Estimated by a model fitted to DFT

{"compound": "monoclinic HfO2", "system": "Sr on the Hf sublattice immediately neighbouring an extra Mn atom between lattice sites", "method": "surrogate HSE06", "binding energy at E_F = the conduction band's bottom [eV]": -0.14}
{"compound": "4H-SiC", "system": "Cl_C-Ta_Si pair", "method": "surrogate HSE06", "neutral complex dissociation energy [eV]": 1.83}